Learned estimates of DFT results:

With ML-HSE06 + spin-orbit coupling, we obtain for the interface of In0.625Al0.375As0.6875Sb0.3125 with In0.6875Al0.3125P0.5Sb0.5, pseudomorphic on InAs(001) (remark: this method failed a lab check) a barrier height for electrons going from the first layer to the second layer of 0.3 eV. With ML-r²SCAN+rVV10 with HSE06 band edges, we obtain for ML PdSe2 contacted by Cu(111) (remark: this method failed a lab check) a ΦBn of 0.9 eV. Calculations on the interface of In0.0625Al0.5625Ga0.375N with In0.25Al0.1875Ga0.5625N, pseudomorphic on GaN(0001) with ML-HSE06 + spin-orbit coupling (remark: this method failed a lab check) yield a barrier height for electrons going from the first layer to the second layer of -0.9 eV. Calculations on a (210)-oriented TcRh2In4 surface [P4/mmm] with ML-r2SCAN meta-GGA yield a surface formation energy of 1.3 J m⁻².